{"formula": "Ti₈C₂N₃", "sg": "C2/m, #12", "xc": "ML-r2SCAN", "bulk elastic modulus [GPa]": 201}
{"formula": "Y₃PS₂", "sg": "C2/m, #12", "xc": "ML-r2SCAN", "predicted energy gap [eV]": 0.0}
{"formula": "(100)-oriented LaAlGeO₅ surface", "sg": "Pbam, #55", "case": "from the bulk band edges", "xc": "ML-r2SCAN", "VBM depth below vacuum [eV]": 6.3}
{"formula": "Ca₃BN₃", "sg": "P4/mmm, #123", "xc": "ML-r2SCAN", "ΔH_f [eV atom⁻¹]": -1.3}